Estimated by a model fitted to DFT

[estimated r2SCAN+rVV10] Li2CeP2 (0001) covered by Cu2GeTe3 (101) (remark: this method failed a lab check: work of separation): work of separation (WoS) = 1.14 J m-2
[estimated r2SCAN+rVV10] K2Se (111) covered by Mg2Si (111): work of separation (WoS) = 0.43 J m-2
[estimated r2SCAN+rVV10] Pm-3m ScPd3(111) on R-3 MgPSe3(0001) (remark: this method failed a lab check: work of separation): work of separation (WoS) = 1.13 J m-2
[estimated r2SCAN+rVV10] CoCr2O4 (100) covered by YSe (100) (remark: this method failed a lab check: work of separation): work of separation (WoS) = 3.09 J m-2
[estimated r2SCAN+rVV10] P63/mmc TiSe(10-10) on Fm-3m ThGe(100): work of separation (WoS) = 0.98 J m-2
[estimated r2SCAN+rVV10] Pnma Co2Si(001) on I4/mmm TiAl3(101): work of separation (WoS) = 4.64 J m-2
[estimated r2SCAN+rVV10] W(110) on YB-ended YB2(11−21) (aluminium diboride structure) (remark: this method has passed no lab check, and failed one on pairs that react): interfacial cleavage energy = 4.48 J m-2
[estimated r2SCAN+rVV10] Pm-3m MgAu(100) on Fm-3m BaTe(100) (remark: this method failed a lab check: work of separation): work of separation (WoS) = 0.86 J m-2